Estimated by a model fitted to DFT

With ML-predicted HSE06, we obtain for a nearest-neighbor pair of a nickel interstitial and an oxygen vacancy in theta-Al2O3 a binding energy for v_O(+2) + Ni_i(+2) → v_O–Ni_i(+4) of -1.71 eV. With estimated HSE06, we obtain for Re substituting for Ga next to substitutional S on the N sublattice in wurtzite GaN a binding energy (positive if they attract) (Re_Ga(+3) + S_N(+1) → Re_Ga–S_N(+4)) of -1.95 eV. Calculations on a complex of one O atom in place of a host Ga atom and a single C atom replacing O at nearest-neighbour separation in β-Ga2O3 (C2/m) with ML-HSE06 yield an energy lowering upon pairing, C_O(-1) + O_Ga(-1) → C_O–O_Ga(-2) of 2.97 eV. Calculations on a single Cu interstitial paired with the Re_Si substitutional defect at nearest-neighbour distance in alpha-quartz SiO2 (P3221) with ML-estimated HSE06 yield a binding energy of the pair in charge state +3 of -1.28 eV.